Estimates, from a fitted model

Columns: ML-estimated thermal conductivity [W/(m K)]; ML-estimated Debye θ [K]; ML-estimated mean atomic volume [Å^3]; ML-estimated Young's modulus [GPa]; ML-estimated bulk modulus B [GPa]
Pt1 Sc4 Si12 = 16.4, 520, 16.48, 182, 113
GaCu₀.₇₅Ag₀.₂Te₁.₉₆S₀.₀₄ = 2.20, 220, 27.4, 61, 48.6
Ag1 Cs1 Se1 = 0.59, 140, 32.6, 27.0, 21.5
Br1 Dy1 O4 = 1.90, 300, 14.85, 76, 66
Ag1 Ba9 S17 Si3 Tl1 = 0.61, 220, 26.8, 50, 43.1
Na3Fe2O4 = 4.76, 430, 12.98, 84, 73
Bi2 Yb1 Zn2 = 1.92, 160, 27.3, 49.7, 46.0
Ca₀.₁La₂.₉OsO₇ = 1.95, 380, 14.44, 155, 128
In₁.₉₄Si₀.₀₆Ni = 70, 270, 18.65, 112, 97
ScH3 = 12.3, 710, 7.72, 142, 89
Cd6 Si4 Zr1 = 7.4, 290, 19.83, 109, 80
H₉C₅Cl₂O₃ (P2₁/c, no. 14) = 2.11, 280, 10.31, 16.0, 11.3
Nb₀.₅La₀.₅Zn₂ = 15.8, 280, 18.85, 120, 86
Er2W5O13 = 3.93, 390, 12.00, 209, 181
Ba1 Cu2 Sn1 Te4 = 0.87, 180, 30.9, 44.2, 33.5
Cmc21 Gd3YO6 = 3.87, 390, 15.36, 159, 137
CuCo₀.₆Sn₁.₄S₄ = 1.04, 290, 19.56, 79, 67
I2 Nd3 S4 = 1.03, 210, 28.7, 54, 42.6
FeSbPt = 10.7, 220, 18.42, 97, 130
Cs9 K1 Te5 = 0.56, 100, 50.8, 13.4, 11.4
GaCuSe₁.₈S₀.₂ = 2.98, 270, 21.4, 81, 71
Cd2Ge = 12.1, 230, 22.7, 66, 59
Ge1 Zn2 = 21.4, 320, 17.98, 91, 71
F8 K1 Na1 Y2 (Cmcm, no. 63) = 2.65, 370, 14.22, 70, 59